Estimates, from a fitted model

For each compound: ML-estimated Debye temperature [K]; ML-estimated formation enthalpy [eV/atom]; ML-estimated thermal conductivity [W/mK]; ML-estimated rigidity [GPa]
PrFe<sub>4</sub>PAs<sub>6</sub>O<sub>19</sub> is 370, -1.8, 2.06, 30.8
In<sub>2</sub>Fe<sub>3</sub> is 285, 0.00, 9.4, 41.6
TbGa6 is 294, -0.35, 21.6, 36.0
KLiI<sub>2</sub> is 147, -1.6, 0.94, 7.5
Cu<sub>0.05</sub>V<sub>0.95</sub>S<sub>1.043</sub> is 437, -1.1, 4.19, 62
BaCr3Cu2Sb2P6 is 337, -0.46, 2.04, 56
TiTlCu<sub>4</sub> is 296, -0.07, 8.5, 52
YbSb5Ir is 226, -0.54, 2.32, 40.4
Ag<sub>2</sub>Ge<sub>2</sub>Sb<sub>2</sub>O is 180, -0.27, 1.10, 18.3
LaRuPCo is 303, -0.8, 7.1, 48.9
CeNi<sub>0.137</sub>Pt<sub>1.575</sub>As<sub>2</sub> (#139) is 241, -1.0, 3.72, 46.6
Cs3N is 86.5, -0.11, 0.77, 3.83
Nb<sub>0.6</sub>Ta<sub>0.4</sub> is 256, -0.05, 45.2, 47.4
NdYB3 is 515, -0.62, 24.8, 89
RhSbB is 347, -0.20, 24.4, 68
RbAgZrTe<sub>3</sub> is 145, -0.9, 0.53, 13.7
HoO4 is 354, -2.0, 2.75, 36.8
Nd<sub>4</sub>Bi<sub>3</sub> is 180, -1.0, 1.88, 29.4
SbAsS is 232, -0.18, 1.44, 20.6
OCdOs4 is 261, -0.01, 10.3, 88
LuPd<sub>2</sub>In is 231, -0.9, 31.7, 39.4
SrNiAsF (#129) is 281, -2.0, 3.77, 32.3
Hf<sub>0.91</sub>Se<sub>0.08</sub>S<sub>1.92</sub> is 232, -1.7, 5.6, 27.1
Al<sub>2</sub>Co is 578, -0.40, 32.0, 80
AgVSe2 is 191, -0.60, 0.77, 25.0
Cu<sub>7</sub>Si is 363, -0.06, 81, 55
Cr2Ge5Pt4 is 253, -0.37, 3.35, 53
LuCo<sub>4</sub>As<sub>2</sub> (#136) is 339, -0.53, 4.58, 63
LaNb is 167, 0.06, 13.6, 19.8
CdSbPd<sub>2</sub> is 172, -0.47, 24.9, 25.1
MgHfNi2 is 307, -0.37, 36.0, 51
Gd<sub>4</sub>Y<sub>3</sub>Cr<sub>3</sub>Pd<sub>2</sub>O<sub>13</sub> is 375, -3.0, 2.34, 63